| crystal | symmetry | system | functional | remark | charge-state transition level (+1/0) referenced to the VBM [eV] |
|---|---|---|---|---|---|
| RbAgSe4 | P212121, No. 19 | nitrogen dopant on a selenium site | ML-r2SCAN+rVV10 with HSE06 band edges | further charges may be stable | 0.31 |
| Cd3GeO5 | P4/nmm, No. 129 | chlorine dopant on an oxygen site | ML-DD-RSH-CAM | further charges may be stable | 3.19 |
| ordered In0.5Ga1.5O3 | P-1, No. 2 | nitrogen dopant on an oxygen site | ML-HSE | further charges may be stable | 1.00 |
| PrCuS2 | Pnma, No. 62 | antisite praseodymium on the copper sublattice | ML-DD-RSH-CAM | further charges may be stable; 4f levels left out | 2.44 |
| Nd4PdO7 | P-1, No. 2 | antisite neodymium on the palladium sublattice | ML-r2SCAN with HSE06 band edges | further charges may be stable; 4f levels left out | 1.99 |
| orthorhombic Al2Mo3O12 | - | cobalt dopant on a molybdenum site | ML-r2SCAN with HSE06 band edges | further charges may be stable | 1.58 |
| ordered CdTe0.5Se0.5 | P-4m2, No. 115 | lithium interstitial | ML-HSE | further charges may be stable | 1.38 |
| Ag2O | Pn-3m, No. 224 | hydrogen interstitial | ML-r2SCAN with HSE06 band edges | further charges may be stable | 1.02 |
| GdGaO3 | R-3c | Gd on Ga's site | ML-r2SCAN with HSE06 band edges | further charges may be stable | 0.86 |
| C9H10AgNO2 | P21, No. 4 | nitrogen self-interstitial | ML-HSE | further charges may be stable | 0.58 |
| Al27As26N | P1 | N on Al's site | ML-DD-RSH-CAM | further charges may be stable | 0.65 |
| PdSeO3 | P21/m, No. 11 | nitrogen dopant on an oxygen site | ML-r2SCAN+rVV10 with HSE06 band edges | further charges may be stable | 0.23 |
| NaSb | P21/c, No. 14 | antimony vacancy defect | ML-HSE | further charges may be stable | 0.64 |
| Tl2Au2SnS4 | P-1 | Sb on Sn's site | ML-r2SCAN+rVV10 with HSE06 band edges | further charges may be stable | 1.09 |
| F-Sm2Si2O7 | - | silicon vacancy defect | ML-HSE | further charges may be stable; 4f levels left out | 1.82 |
| Mg2BrF3 | P4/nmm, No. 129 | iron dopant on a magnesium site | ML-HSE | further charges may be stable | 2.10 |